Surrogate-model predictions

{"formula": "Rh(111) on YVO4(110) (zircon structure)", "xc": "ML-estimated r2SCAN+rVV10", "remark": "this method failed a lab check: a work of adhesion's change between two substrates", "work of interfacial separation per unit area [J m⁻²]": 1.01}
{"formula": "Fddd scandium(III) sulfide (001)/Immm Rb₂PtS₂(001) interface", "xc": "ML-estimated r2SCAN+rVV10", "interface separation energy [J m⁻²]": 0.45}
{"formula": "R-3c sodium nitrate (10-11)/P4₂/nmc zirconia(100) interface", "xc": "ML-estimated r2SCAN+rVV10", "interface separation energy [J m⁻²]": 0.74}
{"formula": "P6/mmm scandium diboride (11-20)/Pm-3m scandium trialuminide (100) interface", "xc": "ML-estimated r2SCAN+rVV10", "interface separation energy [J m⁻²]": 3}